Machine-learning estimates, not calculations

Q: What does ML-predicted r²SCAN+rVV10 give for NaTl-type LiGa(100) on cubic AcH2(110)?
A: The work per unit area to separate the interface into two free surfaces is 1.26 J m-2.

Q: What does ML-predicted r²SCAN+rVV10 give for Ru(0001) on Ga2O3(0001) (corundum structure) (remark: this method failed a lab check: a work of adhesion's change between two substrates)?
A: The reversible work per unit area to separate the interface into two free surfaces is 1.62 J m-2.

Task: estimate the ML-predicted r²SCAN+rVV10 result for D03 LaMg3(110) on cubic GaP(100) (remark: this method failed a lab check: work of separation).
Answer: work per unit area to separate the interface into two free surfaces 2.05 J m-2

Q: What does ML-predicted r²SCAN+rVV10 give for cubic Lu2Ti2O7(110) on orthorhombic ScAlO3(100)?
A: The work per unit area to separate the interface into two free surfaces is 1.46 J m-2.